Machine-learning estimates for real and hypothetical materials (not first-principles results)

We ran ML-r2SCAN with hybrid band edges on amorphous Zr0.7Y0.3O1.85 on monolayer MoSe2 (remark: a learned potential made the glass; this method failed a lab check) and found that its electron injection barrier is 2.03 eV.
When amorphous GeSiO4 on AlGaAs2 is calculated with ML-r2SCAN with hybrid band edges (remark: a learned potential made the glass; this method failed a lab check), the electron injection barrier is 1.32 eV.
We ran ML-r2SCAN with hybrid band edges on the a-Al2Si2O7/Ga2AsSb interface (remark: a learned potential made the glass; this method failed a lab check) and found that its electron injection barrier is 3.65 eV.
When amorphous Al0.8Si0.2O0.64N0.64 on Si is calculated with ML-r2SCAN with hybrid band edges (remark: a learned potential made the glass; this method failed a lab check), the electron injection barrier is 1.26 eV.
We ran ML-r2SCAN with hybrid band edges on the a-Mg0.9Ge0.1O1.1/4H-SiC interface (remark: a learned potential made the glass; this method failed a lab check) and found that its electron injection barrier is -0.17 eV.
We ran ML-r2SCAN with hybrid band edges on the a-Ho0.7Si0.3O1.41N0.16/GaSb interface (remark: a learned potential made the glass; this method failed a lab check; 4f levels left out) and found that its electron injection barrier is 2.50 eV.
We ran ML-r2SCAN with hybrid band edges on the a-Hf0.7La0.3O1.85/4H-SiC interface (remark: a learned potential made the glass; this method failed a lab check) and found that its electron injection barrier is 0.68 eV.
We ran ML-r2SCAN with hybrid band edges on amorphous Sc0.6Ho0.4O1.5 on 4H-SiC (remark: a learned potential made the glass; this method failed a lab check; 4f levels left out) and found that its electron injection barrier is 0.35 eV.
We ran ML-r2SCAN with hybrid band edges on the a-Ga0.6Hf0.4S1.7/GaN interface (remark: a learned potential made the glass; this method failed a lab check) and found that its electron injection barrier is 1.22 eV.
When the a-Tb0.6Nd0.4O1.5/4H-SiC interface is calculated with ML-r2SCAN with hybrid band edges (remark: a learned potential made the glass; this method failed a lab check; 4f levels left out), the electron injection barrier is -0.24 eV.
When the a-Y0.8Nd0.2O1.5/GaN interface is calculated with ML-r2SCAN with hybrid band edges (remark: a learned potential made the glass; this method failed a lab check; 4f levels left out), the electron injection barrier is 1.37 eV.
We ran ML-r2SCAN with hybrid band edges on the a-Ti0.7Si0.3O2/4H-SiC interface (remark: a learned potential made the glass; this method failed a lab check) and found that its electron injection barrier is 0.19 eV.
When the a-Al0.6Gd0.4O1.5/1L-WSe2 interface is calculated with ML-r2SCAN with hybrid band edges (remark: a learned potential made the glass; this method failed a lab check), the electron injection barrier is 2.15 eV.
When amorphous Y0.7La0.3O0.91N0.39 on 4H-SiC is calculated with ML-r2SCAN with hybrid band edges (remark: a learned potential made the glass; this method failed a lab check), the electron injection barrier is -0.37 eV.
When the a-B0.7Er0.3O1.5/GaN interface is calculated with ML-r2SCAN with hybrid band edges (remark: a learned potential made the glass; this method failed a lab check; 4f levels left out), the electron injection barrier is 3.47 eV.
We ran ML-r2SCAN with hybrid band edges on amorphous La0.7Mg0.3O1.16N0.13 on GaN (remark: a learned potential made the glass; this method failed a lab check) and found that its electron injection barrier is 1.18 eV.